However they are worded, all statements below give machine-learned estimates of the named method's results, not calculations or measurements. Some random noise has been added.

The value we adopt for the estimated r2SCAN+rVV10 relaxed work of separation of the interface between Ta(110) and Ti5Si3(10-10) (Mn5Si3 structure) containing O at a coverage of 2/3 ML (remark: this method has passed no lab check, and failed one on pairs that react) is 2.7 J/m2.
System: TiAl(101) in contact with LiCl(110) (rock salt structure) across an interface containing Mn at 0.81 monolayer coverage (remark: this method failed a lab check: a work of adhesion's change between two substrates); functional: estimated r2SCAN+rVV10; relaxed separation work (lower of the values for leaving the impurity on the film or on the substrate): 1.01 J/m2.
Note on an overlayer of Sb(0001) on LaGaO3(120) (orthorhombic perovskite structure) with N at 0.60 monolayer coverage at the buried interface (remark: this method failed a lab check: a work of adhesion's change between two substrates): relaxed adhesion energy (work per area to split the interface, minimized over which surface keeps the impurity) with estimated r2SCAN+rVV10 is 0.28 J/m².
We report the estimated r2SCAN+rVV10 work of separation (relaxed, with the impurity staying on whichever surface gives the lower energy) for Zn(0001) deposited over 1/4 ML of H on C49-type TiSi2(001) (remark: this method has passed no lab check, and failed one on pairs that react) as 1.3 J/m2.
For the separation energy per unit area (after relaxation, impurity kept on the side that minimizes the energy) for a film of Ga(010) on Nb2O5(111) (B-type pentoxide structure) with 11.9 atoms of F per square nanometre at the interface (remark: this method failed a lab check: a work of adhesion's change between two substrates), the estimated r2SCAN+rVV10 value is about 1.12 J/m2.
The relaxed work of separation for the Ag(111)-on-Ta-ended tungsten carbide-type TaN(10-11) interface carrying S at 4.4 atoms per nm² (remark: not checked against measurements), according to estimated r2SCAN, is about 1.0 J/m2.
Question: For the Pb(001)/ζ-Fe2N-type Mo2C(111) stack with 0.33 ML of S between the layers (remark: this method has passed no lab check, and failed one on pairs that react), what is the relaxed film-substrate work of separation in estimated r2SCAN+rVV10? Answer: 1.09 J/m².
Turning to Cr(110) deposited over 9.6 atoms/nm² of C on CrB-type YSi(111) (remark: not checked against measurements), the estimated r2SCAN relaxed work of separation amounts to 2.77 J/m2.
Method: estimated r2SCAN; property: work of separation (relaxed, with the impurity staying on whichever surface gives the lower energy); structure: Cu(111) on Co2Si-type Ni2Si(210) with N at 6.4 atoms per nm² trapped beneath the film (remark: not checked against measurements); value: 2.09 J/m2.
The estimated r2SCAN+rVV10 value of the relaxed adhesion energy (work per area to split the interface, minimized over which surface keeps the impurity) for a layer of Pt(111) on a substrate of MgAl2O4(001) (spinel structure) with Ti at a dose of 8.4e14 cm^-2 sandwiched between them (remark: this method failed a lab check: a work of adhesion's change between two substrates) is about 0.9 J/m2.
The impurity-modified work of separation for Ir(111) on OsB2(110) (ruthenium diboride structure) with Al at an areal density of 7.5 nm^-2 trapped beneath the film (remark: this method has passed no lab check, and failed one on pairs that react), according to estimated r2SCAN+rVV10, is 3.1 J/m2.
Question: For the Sn(100)-on-C40-type TaSi2(10-11) interface carrying an amount of Cr equivalent to 0.75 ML (remark: this method has passed no lab check, and failed one on pairs that react), what is the relaxed film-substrate work of separation in estimated r2SCAN+rVV10? Answer: 2.19 J/m2.
